Estimates, from a fitted model

# ML-estimated thermal conductivity κ [W/(m K)]; ML-estimated bulk modulus B [gigapascals]
K₃Se₁₇ | 0.86, 13.5
La₀.₀₂Sr₁.₉₈Nb₂O₇ | 1.32, 110
Zn₆Ho₂Ti₄O₁₇ | 1.93, 168
Cd0.16Hg0.84Te | 0.87, 42.7
CaNiGe2 | 24.2, 83
BeAl₁.₉Cr₀.₁O₄ | 18.5, 232
As₂BeGe | 37.1, 78
SmCsI₄ | 0.404, 10.8
Tl3SbSe3 | 0.318, 19.2
CaCl₃ | 1.89, 17.0
CoSnS | 4.22, 109
KSrNa₃C₃O₆ | 1.72, 37.5
BaTiSO₆ | 2.39, 66
Cs₂PtO₃ | 1.62, 34.1
Ce₀.₈₃Nd₀.₁₇O₁.₉₂₅ | 7.0, 192
LaSbS | 12.2, 73
KTlI₂ | 0.461, 12.8
GaSiTe3 | 1.06, 32.9
Si₃Co₀.₀₈Ni₀.₉₂P₄ (I4̄2m, no. 121) | 9.4, 108
Pb₀.₉₁Ba₀.₀₉TiO₃ | 2.24, 78
RbAg₂I₃ | 0.164, 11.3
AgBTe₂ | 2.02, 55
Tl₅Hg₂I₄Cl₅ | 0.270, 18.1
Fe₀.₈₃Sb₁.₁₇O₄ | 21.1, 199